Zr₁₂Fe₃PdRh₂ in I422, no. 97 by ML-r2SCAN meta-GGA => figure of merit ρλ along the optimal transport axis 20 ×10⁻¹⁶ Ω m²
Hf₂Ta₄C₃H₃ in C2/c, no. 15 by ML-r2SCAN meta-GGA => figure of merit ρλ along the optimal transport axis 15 ×10⁻¹⁶ Ω m²
Mo₃AlC₂ MAX phase by ML-r2SCAN meta-GGA => figure of merit ρλ along the optimal transport axis 8 ×10⁻¹⁶ Ω m²
Al₃Cr₂Ru in I4̄2d, no. 122 by ML-r2SCAN meta-GGA => figure of merit ρλ along the optimal transport axis 36 ×10⁻¹⁶ Ω m²
Sr₂Zr₃Si₄ in P2₁/c, no. 14 by ML-r2SCAN meta-GGA => figure of merit ρλ along the optimal transport axis 38 ×10⁻¹⁶ Ω m²
Ga₆OSe₂ in C2/m, no. 12 by ML-r2SCAN meta-GGA => figure of merit ρλ along the optimal transport axis 21 ×10⁻¹⁶ Ω m²
PtTi3S6 in Ibca by ML-r2SCAN meta-GGA => figure of merit ρλ along the optimal transport axis 43 ×10⁻¹⁶ Ω m²
MnCr14Si in Cmmm by ML-r2SCAN meta-GGA => figure of merit ρλ along the optimal transport axis 28 ×10⁻¹⁶ Ω m²
Na4In5Bi11 in I4/mmm by ML-r2SCAN+rVV10 => figure of merit ρλ along the optimal transport axis 20 ×10⁻¹⁶ Ω m²
TaFeCuPt in P6₃/mmc, no. 194 by ML-r2SCAN meta-GGA => figure of merit ρλ along the optimal transport axis 18 ×10⁻¹⁶ Ω m²
Fe₃Cu₃Pd₂ in Immm, no. 71 by ML-r2SCAN meta-GGA => figure of merit ρλ along the optimal transport axis 9 ×10⁻¹⁶ Ω m²
Ca₃Pt₃Sn₈ in C2/m, no. 12 by ML-r2SCAN meta-GGA => figure of merit ρλ along the optimal transport axis 19 ×10⁻¹⁶ Ω m²